At the ML-r²SCAN level, the (10-11) surface of rhombohedral Zr-Co-Rh compound Zr4Co3Rh (space group R-3m) shows a vacuum work function of 3.4 eV.
At the ML-GGA-PBEsol level, the (111) surface of Mo3Pt (space group Pm-3n) shows a vacuum work function of 4.4 eV.
According to ML-r²SCAN, the (0 0 1) surface of tetragonal Rh-Ag-In compound RhAgIn4 (space group P4/mmm) has a vacuum work function of 4.1 eV.
At the ML-r²SCAN level, the (1 1 1) surface of orthorhombic Fe-Co compound Fe3Co5 (space group Cmmm) shows a vacuum work function of 4.4 eV.